Surrogate-model predictions

- 4H-carborundum, Ruᵢ migration, net charge +4: estimated DFT-HSE06 migration barrier 3.04 eV
- monoclinic hafnium(IV) oxide in No. 14, N–vacancy defect pair (Nᵢ–V_O): ML-estimated DFT-HSE06 (remark: shallow levels aren't counted) transition level above valence band (-1/-3) 5.23 eV
- zinc-blende indium monophosphide, Na–In defect pair (Naᵢ–In_P): ML-estimated DFT-HSE06 binding energy (positive if they attract) (In_P(-1) + Na_i(+1) → In_P–Na_i(0)) 0.51 eV
- alpha-germanium, Te–Pt defect pair (Te_Ge–Pt_Ge): ML-estimated DFT-HSE06 (remark: shallow levels aren't counted) transition level above valence band (+2/+1) 0.06 eV
- GaN in P63mc, O migration by the vacancy mechanism, wurtzite, on N's site, paired with a vacancy of N, charge 0: surrogate DFT-r2SCAN migration barrier 4.21 eV
- β-gallium sesquioxide, Na–Fe defect pair (Naᵢ–Fe_Ga): ML-DFT-HSE06 binding energy (positive if they attract) (Fe_Ga(-1) + Na_i(+1) → Fe_Ga–Na_i(0)) 0.67 eV
- zinc-blende cadmium(II) telluride, Mn–Al defect pair (Mnᵢ–Al_Cd): ML-DFT-HSE06 binding energy (positive if they attract) (Fermi level at the valence band's top) -0.55 eV
- wurtzite aluminium nitride in No. 186, Sc–Be defect pair (Sc_Al–Be_Al): ML-estimated DFT-HSE06 binding energy (positive if they attract) (Fermi level at mid-gap) 0.1 eV